Surrogate-model predictions

formula; space group; system; theory; remark; result
zincite (zinc oxide); -; zinc–zinc complex (Znᵢ–Znᵢ); estimated HSE06; shallow levels aren't counted; ε(4+/2+) − E_v 1.99 eV
bixbyite In2O3; Ia-3; Nb on In's site next to interstitial O; ML-estimated HSE06; shallow levels aren't counted; ε(2+/0) − E_v 1.63 eV
HfO2; Pca21; P on Hf's site next to interstitial O; ML-HSE06; shallow levels aren't counted; ε(2+/+) − E_v 0.86 eV
alpha-gallium nitride; -; tantalum–oxygen complex (Ta_{Ga}–O_{N}); surrogate HSE06; shallow levels aren't counted; ε(2+/+) − E_v 2.19 eV
3C-gallium phosphide; -; chlorine–strontium complex (Clᵢ–Sr_{Ga}); ML-estimated HSE06; shallow levels aren't counted; ε(+/0) − E_v 0.03 eV
c-silicon; -; sulfur–niobium complex (S_{Si}–Nb_{Si}); estimated HSE06; shallow levels aren't counted; ε(2+/+) − E_v 0.09 eV
3C-silicon carbide; -; germanium–boron complex (Ge_{Si}–B_{C}); ML-HSE06; shallow levels aren't counted; ε(+/0) − E_v 0.16 eV
c-boron arsenide; -; vacancy–strontium complex (Vac_{B}–Sr_{B}); estimated HSE06; shallow levels aren't counted; ε(0/−) − E_v 0.9 eV
monoclinic ZrO2; P21/c; In on Zr's site next to Sr on Zr's site; ML-HSE06; shallow levels aren't counted; ε(0/−) − E_v 0.74 eV
wurtzite beryllium oxide; P6₃mc, no. 186; vacancy–titanium complex (Vac_{O}–Ti_{Be}); ML-estimated HSE06; shallow levels aren't counted; ε(+/0) − E_v 5.6 eV
2H-tungsten disulfide; P6₃/mmc, no. 194; yttrium–selenium complex (Y_{W}–Se_{S}); ML-predicted HSE06; shallow levels aren't counted; ε(0/−) − E_v 0.25 eV
A-type lanthanum oxide; -; zinc–germanium complex (Zn_{La}–Ge_{La}); ML-estimated HSE06; shallow levels aren't counted; ε(+/0) − E_v 0.86 eV
gallium antimonide-I; -; carbon–magnesium complex (Cᵢ–Mg_{Ga}); ML-estimated HSE06; shallow levels aren't counted; ε(+/−) − E_v 0.27 eV
monoclinic gallium oxide; -; molybdenum–hafnium complex (Mo_{Ga}–Hf_{Ga}); ML-HSE06; shallow levels aren't counted; ε(3+/2+) − E_v 1.69 eV
InGaZnO4; P2/m; Ca on In's site next to N on O's site, an ordered alloy; ML-predicted HSE06; shallow levels aren't counted; ε(−/2−) − E_v 2.74 eV
HfSiO4; I41/amd; Al on Hf's site next to interstitial Hf; ML-estimated HSE06; shallow levels aren't counted; ε(−/2−) − E_v 6.79 eV
BN; F-43m; interstitial F next to interstitial O; estimated HSE06; shallow levels aren't counted; ε(−/3−) − E_v 5.09 eV
zinc-blende SiGe; F4̄3m, no. 216; nickel at an interstitial site complexed with a vanadium-for-silicon substitution, an ordered alloy; ML-estimated HSE06; shallow levels aren't counted; ε(+/0) − E_v 0.14 eV
magnesium oxide (MgO); Fm3̄m, no. 225; strontium–fluorine complex (Sr_{Mg}–F_{O}); surrogate HSE06; shallow levels aren't counted; ε(0/−) − E_v 6.37 eV
zinc-blende gallium arsenide; F4̄3m, no. 216; chlorine–magnesium complex (Clᵢ–Mg_{Ga}); ML-HSE06; shallow levels aren't counted; ε(0/2−) − E_v 1.05 eV
alpha-alumina; -; cobalt–iron complex (Coᵢ–Fe_{Al}); estimated HSE06; shallow levels aren't counted; ε(−/2−) − E_v 7.43 eV
beta-silicon nitride; -; potassium–cadmium complex (K_{Si}–Cd_{Si}); estimated HSE06; shallow levels aren't counted; ε(3−/4−) − E_v 3.22 eV
alpha-quartz silica; P3₂21, no. 154; oxygen–barium complex (O_{Si}–Ba_{Si}); ML-HSE06; shallow levels aren't counted; ε(+/0) − E_v 1.55 eV
sinoite (disilicon dinitride oxide); -; nickel–vacancy complex (Niᵢ–Vac_{O}); ML-predicted HSE06; shallow levels aren't counted; ε(2+/+) − E_v 0.42 eV